# Values estimated by a neural network for possibly hypothetical materials

We ran ML-r2SCAN shifted to the HSE06 gap+SOC on Br₆PoRb₂ [#166] and found that its refractive index at long wavelengths is 2.16.
We ran ML-r2SCAN+rVV10 shifted to the HSE06 gap on AlAsFH₄NO₄ [#9] and found that its refractive index at long wavelengths is 1.598.
When Br₄F₂OsTl₂ [#12] is calculated with ML-r2SCAN+rVV10 shifted to the HSE06 gap, the refractive index at long wavelengths is 2.22.
We ran ML-r2SCAN shifted to the HSE06 gap on Mo₃NaO₁₀Rb [#140] and found that its refractive index at long wavelengths is 1.92.